Estimates, from a fitted model

# ML-estimated band gap E_g [electronvolts]
AgGaTe1.5Se0.5 is 1.33
NaYb0.3Sc0.7P2S6 is 2.06
KDyO0.2Se1.8 is 2.96
ZnAg2Se2 is 1.13
BH7Ru5BrNO2 is 2.05
Mg0.01Zn0.99S is 3.67
F is 6.13
CsO6Sn0.41W1.59 is 3.55
K6Mn6Sn2Hg3S16 is 2.13
Ag8Ga0.24S5.76Ti is 1.15
Cd0.5Zn0.5S0.42Se0.58 is 2.37
In0.3Al0.7N is 3.69
Tb2S2Se is 2.52
SrLi(BSe2)3 is 2.73
KBiSeS is 1.12
MgInAuSe4 is 1.38
Mn4Sb2O9 is 2.71
orthorhombic I0.9F0.1 (Cmce) is 1.25
Eu4ZnHgO8 is 3.15
Sr2CuSO6 is 2.79
Si4H6FO6Pr is 6.24
cubic GaAs0.81Bi0.19 (F-43m) is 0.52
ZnAg0.2SnCu1.8S4 is 1.49
Gd2Ga9As3S12 is 2.41
Sr3In2Se7 is 2.13
CeCsCdS3 is 2.67
Ga1.6Sb0.4Se0.15 is 0.79
ZrCa6Se8 is 2.31
Ga3Se3I is 2.10
Li0.03Na1.97Sn2Cd3S8 is 2.52
Na2Ti0.95Zr0.05TeO6 is 3.15
Cs3Sb2Br7.37I1.63 is 2.37